Machine-learning estimates, not calculations

interface between cadmium (0001) and hafnium disilicide (111) (C49 type) | surrogate r2SCAN+rVV10 (remark: this method has passed no lab check, and failed one on pairs that react) | work of separation 1.31 J/m²